# Approximate values from a learned model for real and hypothetical materials (not first-principles results)

| Crystal | Symmetry | System | Method | Remark | Result |
|---|---|---|---|---|---|
| Cu2B2SeS3 | C2 | F on Se's site, in the growth that favours it most | ML-r2SCAN with HSE06 band edges | further charges may be stable | formation energy at the VBM for charge state +1 0.80 eV |
| BaCoGeSi | P2_1/m, monoclinic | - | ML-r²SCAN | - | DOS at the Fermi level 0.386 per eV per atom |